Neural-network predictions (not simulated directly):

[ML-r²SCAN with hybrid band edges] GaP covered by a-Hf₀.₈Ge₀.₂O₂ (remark: a learned potential made the glass; this method failed a lab check): electron barrier = 1.44 eV
[ML-r²SCAN with hybrid band edges] amorphous Hf0.7Ti0.3O2 on Si (remark: a learned potential made the glass; this method failed a lab check): electron barrier = 0.80 eV
[ML-r²SCAN with hybrid band edges] SiGe₃ covered by a-Zr₀.₉Sn₀.₁O₂ (remark: a learned potential made the glass; this method failed a lab check): electron barrier = 1.62 eV
[ML-r²SCAN with hybrid band edges] amorphous Ba0.9B0.1O1.05 on GaN (remark: a learned potential made the glass; this method failed a lab check): electron barrier = 0.86 eV
[ML-r²SCAN with hybrid band edges] amorphous Ti0.8Zr0.2Te1.71N0.19 on GaN (remark: a learned potential made the glass; this method failed a lab check): electron barrier = 0.78 eV
[ML-r²SCAN with hybrid band edges] amorphous Hf1O1.71N0.19 on monolayer MoTe2 (remark: a learned potential made the glass; this method failed a lab check): electron barrier = 1.69 eV
[ML-r²SCAN with hybrid band edges] InP covered by a-Tm₂Si₂O₇ (remark: a learned potential made the glass; this method failed a lab check; 4f levels left out): electron barrier = 3.35 eV
[ML-r²SCAN with hybrid band edges] GaN covered by a-LuNbO₄ (remark: a learned potential made the glass; this method failed a lab check): electron barrier = 1.07 eV
[ML-r²SCAN with hybrid band edges] GaN covered by a-Hf₀.₈Y₀.₂O₁.₉ (remark: a learned potential made the glass; this method failed a lab check): electron barrier = 1.81 eV
[ML-r²SCAN with hybrid band edges] amorphous Ga0.7Nb0.3O1.8 on GaN (remark: a learned potential made the glass; this method failed a lab check): electron barrier = 1.16 eV
[ML-r²SCAN with hybrid band edges] amorphous Zr0.9P0.1O2.05 on 4H-SiC (remark: a learned potential made the glass; this method failed a lab check): electron barrier = 0.58 eV
[ML-r²SCAN with hybrid band edges] 4H-SiC covered by a-Ga₂Ge₂O₇ (remark: a learned potential made the glass; this method failed a lab check): electron barrier = -0.53 eV